A fitted model's guesses for real and hypothetical materials:

With ML-r2SCAN+rVV10, we obtain for cubic BeS(111)B covered by orthorhombic Sr2PdO3(001) (remark: this method failed a lab check) an ideal work of separation of 1.54 J m-2.
With ML-r2SCAN+rVV10, we obtain for hexagonal Zr(0001) covered by hexagonal ScB2(0001) (remark: this method failed a lab check) an ideal work of separation of 6.51 J m-2.
With ML-r2SCAN+rVV10, we obtain for rhombohedral NaScO2(10-14) covered by tetragonal Sn(100) (remark: this method failed a lab check) an ideal work of separation of 0.52 J m-2.
Calculations on tetragonal Sr3Ti2O7(001) covered by cubic ZrB12(100) with ML-r2SCAN+rVV10 (remark: this method failed a lab check) yield an ideal work of separation of 1.93 J m-2.
With ML-r2SCAN+rVV10, we obtain for SiC(100) [F-43m] covered by orthorhombic KO(010), coincidence cell 2 (remark: this method failed a lab check) an ideal work of separation of 1.53 J m-2.
With ML-r2SCAN+rVV10, we obtain for tetragonal Ta2Ni(110) covered by rhombohedral Y2C(0001) (remark: this method failed a lab check) an ideal work of separation of 3.07 J m-2.
Calculations on Fm-3m RbBr(100) on Pm-3m LaAlO3(110) with ML-r2SCAN+rVV10 (remark: this method failed a lab check) yield an ideal work of separation of 0.41 J m-2.
Calculations on monoclinic ZnWO4(110) covered by tetragonal CuAl2(211) with ML-r2SCAN+rVV10 (remark: this method failed a lab check) yield an ideal work of separation of 1.43 J m-2.
With ML-r2SCAN+rVV10, we obtain for HfO2(010) [Pbca] covered by δ-NbN(100) (remark: this method failed a lab check) an ideal work of separation of 2.39 J m-2.
With ML-r2SCAN+rVV10, we obtain for Fd-3m LiGa(110) on P63mc GaN(11-20) (remark: this method failed a lab check) an ideal work of separation of 1.57 J m-2.
With ML-r2SCAN+rVV10, we obtain for P-3m1 NiTe2(0001) on Fm-3m CaS(100) (remark: this method failed a lab check) an ideal work of separation of 0.38 J m-2.
With ML-r2SCAN+rVV10, we obtain for rhombohedral HgIn(01-12) covered by body-centered tetragonal In(001), coincidence cell 3 (remark: this method failed a lab check) an ideal work of separation of 0.97 J m-2.